All values below are estimates from a machine-learned model of what the named method would give, not calculations or measurements. Some random noise has been added.

For the relaxed film-substrate work of separation for Pt(111) on rutile-type TiO2(110) with 0.17 ML of Mg trapped beneath the film (remark: not checked against measurements), the ML-r2SCAN value is 1.2 J/m2.
Our ML-r2SCAN estimate of the relaxed separation energy per unit area for Au(111) in contact with B-ended aluminium diboride-type TiB2(0001) across an interface containing S at 10.8 atoms per nm² (remark: not checked against measurements) is 0.2 J/m².
Based on ML-r2SCAN, the work of adhesion (energy per area to part the interface into relaxed surfaces, leaving the impurity where the energy is lower) for the Pt(111)/PtCoO2(01-12) (delafossite structure) junction incorporating an amount of H equivalent to 0.53 ML (remark: not checked against measurements) is estimated at 0.9 J/m².
Question: For Ag(111) bonded to Ca-ended orthorhombic perovskite-type CaTiO3(010) with 7.7e14 H atoms per square centimetre in between (remark: this method failed a lab check: a work of adhesion's change between two substrates), what is the work of separation (relaxed separated slabs minus the joined interface, per unit area, with the impurity on its preferred side) in ML-r2SCAN+rVV10? Answer: about 1.0 J/m².
For a layer of Re(0001) on a substrate of baddeleyite-type ZrO2(-111) with B at an areal density of 13.5 nm^-2 sandwiched between them (remark: not checked against measurements), ML-r2SCAN gives the work of adhesion (energy per area to part the interface into relaxed surfaces, leaving the impurity where the energy is lower) as 1.29 J/m2.
For the relaxed adhesion energy (work per area to split the interface, minimized over which surface keeps the impurity) for La2SiO5(100) (X1 oxyorthosilicate structure) covered first with a sheet density of 9.5e14 B atoms per cm² and then with Sb(0001) (remark: this method failed a lab check: a work of adhesion's change between two substrates), the ML-r2SCAN+rVV10 value is 0.6 J/m2.
